SrSiP2 (P41212), Ti on Sr's site by ML-r2SCAN with HSE06 band edges (remark: further charges may be stable) → charge-state transition level (0/-) referenced to the VBM 1.6 eV
KYCd2Te4 (P-3m1, #164), vacancy on the Te sublattice by ML-r2SCAN+rVV10 with HSE06 band edges (remark: further charges may be stable) → charge-state transition level (0/-) referenced to the VBM 1.7 eV